These calculated values have been blurred a little, so none is exact.

Next is monoclinic MoO2 (10-1) on top of ZnTe (110) (remark: this method failed a lab check: a barrier's change between two metals on one substrate), where approximate r2SCAN+rVV10 with HSE06 band edges puts the electron barrier at 1.3 eV.
We consider Pmn21 WTe2(001) on F-43m GaP(110) (remark: this method failed a lab check: a barrier's change between two metals on one substrate), for which the approximate r2SCAN+rVV10 with HSE06 band edges electron barrier is 1.16 eV.
Entry for the complex formed by tin substituting for indium and a native oxygen interstitial in monoclinic InGaZnO4 (P2/m, no. 10, ordered arrangement of the alloy atoms): approximate HSE06 hybrid DFT binding energy (positive if they attract) (Sn_In(+1) + O_i(+1) → Sn_In–O_i(+2)) = -0.71 eV.
We report the approximate HSE06 hybrid DFT transition level below conduction band (+1/0) for the complex formed by substitutional gallium and manganese in an interstitial position in diamond cubic Si (Fd-3m, no. 227) as about 0.57 eV.
For the GaP/Si(001) heterointerface, we find the approximate HSE06 hybrid DFT conduction band offset (GaP less Si) to be about 0.39 eV.
The entry for the boron dopant occupying germanium site 3, surrounded by 4 Ti and 3 Si, in the film of an a-Ti0.50(Si,Ge)0.50-on-Si0.5Ge0.5 contact (wide sample 3) records the approximate r2SCAN (VASP, relaxed) shift of the electron barrier as about -0.2 eV.
For InSe on GeH, we find the approximate r2SCAN+rVV10 with HSE06 band edges electron barrier from the lower sheet into the upper to be -0.4 eV.
The approximate r2SCAN with HSE06 band edges hole barrier for RhTe2 on 6H-SiC(000-1) (remark: this method failed its lab check) is 1.96 eV.
The entry for the B-on-Si defect in atomic layer 5 (site 1, next to 4 Si atoms) of the Si/amorphous Ti0.50Si0.50 junction, sample 2 records the approximate r2SCAN (VASP, relaxed) segregation energy from the bulk as -0.43 eV.
Note that the approximate r2SCAN+rVV10 with HSE06 band edges electron barrier for Al2O3 (01−12) (corundum structure) covered by Nb (110) is about 3.62 eV.
In the approximate r2SCAN meta-GGA description of Ga on Hf's site next to Mg on Hf's site in HfZrO4 (Pc, an ordered alloy) (remark: the host may rearrange around Ga_Hf–Mg_Hf(+1); the host may rearrange around Ga_Hf–Mg_Hf(0)), the transition level above valence band (+1/0) is -0.1 eV.
Within the approximate r2SCAN+rVV10 with HSE06 band edges approximation, the valence offset (film less substrate) for P4mm PbTiO3(100) on C2/m BiSe2(100) takes the value -1.5 eV.
For the complex formed by magnesium substituting for silicon and hydrogen in an interstitial position in 4H-SiC, the transition level above valence band (0/-1) expected from approximate r2SCAN meta-GGA is 0.44 eV.
